Surrogate-model predictions

tetragonal FePt(100) with an orthorhombic PtSi(011) overlayer by ML-r2SCAN+rVV10 -> ideal work of separation 3.44 J/m²
orthorhombic Gd$_{3}$GaO$_{6}$(110) with a cubic Al(111) overlayer by ML-r2SCAN+rVV10 (remark: this method failed a lab check: work of separation) -> ideal work of separation 0.95 J/m²
Zn(0001) deposited on RuO$_{2}$(100) by ML-r2SCAN+rVV10 (remark: this method has passed no lab check, and failed one on pairs that react) -> ideal work of separation 1.63 J/m²
orthorhombic Ag$_{2}$SO$_{4}$(011) with a cubic Ta(110) overlayer by ML-r2SCAN+rVV10 (remark: this method failed a lab check: work of separation) -> ideal work of separation 2.45 J/m²
hexagonal LaCu$_{2}$(10$\bar{1}$0) with an orthorhombic Cu$_{3}$Al(100) overlayer by ML-r2SCAN+rVV10 -> ideal work of separation 2.73 J/m²
monoclinic ZnSiO$_{3}$(100) with a tetragonal V$_{5}$Si$_{3}$(101) overlayer by ML-r2SCAN+rVV10 (remark: this method failed a lab check: work of separation) -> ideal work of separation 2.58 J/m²
cubic InP(100) with a cubic TbTe(100) overlayer by ML-r2SCAN+rVV10 (remark: this method failed a lab check: work of separation) -> ideal work of separation 1.27 J/m²
R-3m PtCoO2(0001) on Fd-3m MgCu2(110) by ML-r2SCAN+rVV10 -> ideal work of separation 4.76 J/m²